# A fitted model's guesses for materials that may not exist (not simulated directly)

Calculations on BaMg4Au (Cmcm) with ML-r²SCAN yield a sunlight absorbed by an opaque piece of 29.0 %. Calculations on Sr3In2Sn3 (Cmcm) with ML-r²SCAN yield a sunlight absorbed by an opaque piece of 46.5 %. Calculations on MoTi (P-43m) with ML-r²SCAN yield a sunlight absorbed by an opaque piece of 34.6 %. With ML-r²SCAN, we obtain for Fe4AuPt3 (I4/mmm) a sunlight absorbed by an opaque piece of 36.3 %. With ML-r²SCAN, we obtain for Ca2In3Ga4Al (P-4m2) a sunlight absorbed by an opaque piece of 37.9 %. Calculations on Mg2Zr4IrPd (C2/m) with ML-r²SCAN yield a sunlight absorbed by an opaque piece of 40.6 %. With ML-r²SCAN, we obtain for Np6AlGa (P4/mmm) a sunlight absorbed by an opaque piece of 35.2 %. Calculations on Ba4Ga2Sn3 (P212121) with ML-r²SCAN yield a sunlight absorbed by an opaque piece of 55.5 %. With ML-r2SCAN+rVV10, we obtain for K3CaSe4 (I-42m) a sunlight absorbed by an opaque piece of 69.8 %. Calculations on La5PSe4 (Immm) with ML-r2SCAN+rVV10 yield a sunlight absorbed by an opaque piece of 49.2 %. With ML-r²SCAN, we obtain for La3Ag4In2 (C2/m) a sunlight absorbed by an opaque piece of 39.4 %. Calculations on Ba2In3SbGe4 (P-4m2) with ML-r²SCAN yield a sunlight absorbed by an opaque piece of 39.5 %. With ML-r²SCAN, we obtain for PtPd5InP2 (P4/mmm) a sunlight absorbed by an opaque piece of 39.0 %. Calculations on ScNi5Ga7 (Imm2) with ML-r²SCAN yield a sunlight absorbed by an opaque piece of 40.9 %. With ML-r2SCAN+rVV10, we obtain for CeCuSb (P63/mmc) a sunlight absorbed by an opaque piece of 53.7 %. Calculations on HoRh3Sn2 (P6/mmm) with ML-r²SCAN yield a sunlight absorbed by an opaque piece of 40.3 %. With ML-r²SCAN, we obtain for Mg3Ta6Mo5Pd18 (Pm) a sunlight absorbed by an opaque piece of 38.8 %. Calculations on PdBa4Zn (C2/m) with ML-r²SCAN yield a sunlight absorbed by an opaque piece of 45.1 %. Calculations on ZnAu7In2Sb2 (I4/mmm) with ML-r²SCAN yield a sunlight absorbed by an opaque piece of 21.5 %. With ML-r²SCAN, we obtain for GaCo2Ru2 (Cmmm) a sunlight absorbed by an opaque piece of 35.3 %. With ML-r²SCAN, we obtain for Ca2Ru3Ga4Sn (P-4m2) a sunlight absorbed by an opaque piece of 40.4 %. Calculations on La2Zn5Ti3 (P-4m2) with ML-r²SCAN yield a sunlight absorbed by an opaque piece of 39.6 %. Calculations on NdErNi (Cmcm) with ML-r²SCAN yield a sunlight absorbed by an opaque piece of 40.0 %. With ML-r²SCAN, we obtain for In8OsO8 (P-6m2) a sunlight absorbed by an opaque piece of 77.1 %. Calculations on RhCr2 (Pmmn) with ML-r²SCAN yield a sunlight absorbed by an opaque piece of 38.4 %. Calculations on SrRh4Bi (F-43m) with ML-r²SCAN yield a sunlight absorbed by an opaque piece of 31.6 %. Calculations on Ca9Mn3Ge4 (Aea2) with ML-r²SCAN yield a sunlight absorbed by an opaque piece of 53.9 %. Calculations on Ta2Ga (Cmcm) with ML-r²SCAN yield a sunlight absorbed by an opaque piece of 42.4 %. With ML-r²SCAN, we obtain for Sc2YGa (Fm-3m) a sunlight absorbed by an opaque piece of 45.6 %. Calculations on NbNi12Be3 (P4/mmm) with ML-r²SCAN yield a sunlight absorbed by an opaque piece of 34.4 %. Calculations on Y3Mn3SiSe2N (Immm) with ML-r²SCAN yield a sunlight absorbed by an opaque piece of 57.8 %. Calculations on Li6ZnGa2Au3 (P42/mmc) with ML-r²SCAN yield a sunlight absorbed by an opaque piece of 21.5 %.